Calculated results with some random noise added

| crystal | space group | case | theory | remark | result |
|---|---|---|---|---|---|
| SnO (tin(II) oxide) | P4/nmm, #129 | Inᵢ migration, tetragonal, q=+1 | approximate DFT-HSE06 | - | energy barrier for migration within the (0 0 1) plane 0.56 eV |
| TiO₂ (titanium(IV) oxide) | P4₂/mnm, #136 | Bᵢ migration, rutile, q=+3 | approximate DFT-r2SCAN | - | migration energy barrier along the [0 0 1] direction 0.03 eV |
| HfSiO₄ (hafnium(IV) silicate) | I4₁/amd, #141 | Gaᵢ migration, zircon-type, q=+3 | approximate DFT-r2SCAN | - | migration energy barrier along the [0 0 1] direction 0.06 eV |
| Ga₂O₃ (gallium sesquioxide) | C2/m, #12 | Hᵢ migration, β-phase, q=+1 | approximate DFT-HSE06 | - | migration energy barrier along the [0 1 0] direction 0.61 eV |
| YOF (yttrium oxide fluoride) | R3̄m, #166 | Si–vacancy pair moving on the Y sublattice, rhombohedral, q=-2 | approximate DFT-HSE06 | - | energy barrier for migration within the (0 0 1) plane 3.15 eV |
| Si | Fd-3m | Te migration by the vacancy mechanism, diamond-cubic, on Si's site, paired with a vacancy of Si, charge 0, unpaired electrons: 2 | approximate DFT-r2SCAN | If the spin changes on the way, to 0 unpaired electrons, the barrier in r2SCAN could be as low as 1.95 eV; If the spin changes on the way, to 0 unpaired electrons, the barrier in HSE06 could be as low as 1.97 eV | migration barrier in all three dimensions 2.08 eV |
| Ni | Fm-3m | vanadium migration by the vacancy mechanism, fcc, on Ni's site, paired with a vacancy of Ni | approximate DFT-r2SCAN | - | migration barrier in all three dimensions 1.08 eV |
| LiTaO3 | R3c | Br migration by the interstitial mechanism, rhombohedral, charge -1 | approximate DFT-r2SCAN | In r2SCAN another form that isn't compact lies up to 0.5 eV below the one that the barrier counts from; The lowest form's or the saddle's largest moves, in the smaller cell and then in HSE06, add up to over 0.8 Å, so HSE06's value is less sure | migration barrier in all three dimensions 1.18 eV |